Estimates for ideal, clean interfaces

[ML-estimated r2SCAN+rVV10] C2/m Pt3Si(110) on P63/mmc Hf(10-11): work of separation W_sep = 5.2 J/m²
[ML-estimated r2SCAN+rVV10] Pm-3m CsBr(110) on top of R-3c LaAlO3(10-14): work of separation W_sep = 0.49 J/m²
[ML-estimated r2SCAN+rVV10] I-4 Zr3Te(110) on top of P6/mmm SrPd5(10-10): work of separation W_sep = 5.07 J/m²
[ML-estimated r2SCAN+rVV10] Pnnm InS(100) on top of P4/nmm BiOBr(001): work of separation W_sep = 0.19 J/m²
[ML-estimated r2SCAN+rVV10] P6/mmm NbB2(10-11) on top of P6222 TaGe2(10-11): work of separation W_sep = 2.25 J/m²
[ML-estimated r2SCAN+rVV10] Cmcm CaTi2O4(001) on top of Pm-3n V3Sb(100): work of separation W_sep = 2.33 J/m²
[ML-estimated r2SCAN+rVV10] Pm-3n V3Ge(100) on top of P6422 TaSi2(10-11): work of separation W_sep = 3.94 J/m²
[ML-estimated r2SCAN+rVV10] P21/m Nb2Se3(10-1) on Fm-3m K2PdCl6(110) (remark: this method failed a lab check: work of separation): work of separation W_sep = 0.55 J/m²
[ML-estimated r2SCAN+rVV10] P-3m1 TiTe2(0001) on P63/mmc Zr(0001): work of separation W_sep = 2.01 J/m²
[ML-estimated r2SCAN+rVV10] P4/mmm Sr2Nb5O9(001) on top of P-3m1 TiS2(0001) (remark: this method failed a lab check: work of separation): work of separation W_sep = 1.65 J/m²
[ML-estimated r2SCAN+rVV10] P6/mmm TiB2(10-11) on top of P63/mmc SrAgP(10-10) (remark: this method failed a lab check: work of separation): work of separation W_sep = 1.05 J/m²
[ML-estimated r2SCAN+rVV10] Fm-3m ThP(100) on top of P-3m1 Ba3MgNb2O9(10-12) (remark: this method failed a lab check: work of separation): work of separation W_sep = 1.27 J/m²
[ML-estimated r2SCAN+rVV10] Pm-3m TiRu(111) on top of Pmn21 Cu2CdSiS4(010) (remark: this method failed a lab check: work of separation): work of separation W_sep = 2.32 J/m²
[ML-estimated r2SCAN+rVV10] P63/mmc Ti(0001) on top of C2/c MgGeO3(110) (remark: this method failed a lab check: work of separation): work of separation W_sep = 2.66 J/m²
[ML-estimated r2SCAN+rVV10] C2/c Cu6Sn5(001) on top of Pm-3m LaMg(110): work of separation W_sep = 2.21 J/m²
[ML-estimated r2SCAN+rVV10] CoAl(110) on BaWO4(001) (scheelite structure) (remark: this method failed a lab check: a work of adhesion's change between two substrates): work of separation W_sep = 0.54 J/m²
[ML-estimated r2SCAN+rVV10] Cmcm ScGe(010) on top of F-43m CdTe(110) (remark: this method failed a lab check: work of separation): work of separation W_sep = 0.82 J/m²
[ML-estimated r2SCAN+rVV10] P-6m2 MoC(10-10) on top of F-43m InP(110) (remark: this method failed a lab check: work of separation): work of separation W_sep = 1.69 J/m²
[ML-estimated r2SCAN+rVV10] Sb2O3(100) covered by V(110) (remark: this method failed a lab check: a work of adhesion's change between two substrates): work of separation W_sep = 1.06 J/m²
[ML-estimated r2SCAN+rVV10] Pnma MgB4(100) on R-3c AlF3(10-11): work of separation W_sep = 0.76 J/m²
[ML-estimated r2SCAN+rVV10] I4/mcm Mo5Ge3(100) on top of I4/mmm In(001): work of separation W_sep = 1.82 J/m²
[ML-estimated r2SCAN+rVV10] Fm-3m Na2S(111) on P4/nmm LaOF(101): work of separation W_sep = 0.44 J/m²
[ML-estimated r2SCAN+rVV10] I4/mcm CuAl2(110) on Pm-3m AuZn(110): work of separation W_sep = 2.32 J/m²
[ML-estimated r2SCAN+rVV10] P6/mmm ThNi2(10-10) on top of Pm-3m Ba3SnO(111): work of separation W_sep = 2.25 J/m²
[ML-estimated r2SCAN+rVV10] Pm-3m RuAl(100) on top of Pm-3m YbHg(111): work of separation W_sep = 3.1 J/m²
[ML-estimated r2SCAN+rVV10] Pa-3 PtP2(100) on top of Pnnm In4Se3(010): work of separation W_sep = 0.66 J/m²
[ML-estimated r2SCAN+rVV10] R-3m AgScO2(01-12) on top of Fd-3m Si(111): work of separation W_sep = 1.8 J/m²
[ML-estimated r2SCAN+rVV10] Fd-3m TiW(110) [bcc (110)] on top of Cmc21 ZrGeTe4(010) (remark: this method failed a lab check: work of separation): work of separation W_sep = 2.06 J/m²
[ML-estimated r2SCAN+rVV10] I4/mcm TiSb2(110) on top of P63/mmc Cr2AlC(0001): work of separation W_sep = 3.67 J/m²
[ML-estimated r2SCAN+rVV10] I4/mcm Ni2B(110) on Cmcm CaAg(010): work of separation W_sep = 2.56 J/m²
[ML-estimated r2SCAN+rVV10] Fm-3m Co2FeAl(111) on top of F-43m InP(111)B (remark: this method failed a lab check: work of separation): work of separation W_sep = 3.54 J/m²
[ML-estimated r2SCAN+rVV10] Pm-3m LuPd(110) on top of Cmcm Sr3Sn2O7(100) (remark: this method failed a lab check: work of separation): work of separation W_sep = 1.59 J/m²